crystal & symmetry & method & luminous transmittance of a 10 nm thick film [%] \\
\hline
CuSe2 & R-3m & ML-r²SCAN+rVV10 & 42.6 \\